Output of a DFT surrogate for real and hypothetical materials

With ML-r²SCAN+rVV10 with HSE06 band edges, we obtain for SrS(100) [Fm3̄m] contacted by ZrTe₃(001) [P2₁/m] (remark: this method failed a lab check) an n-type Schottky barrier height of 2.9 eV.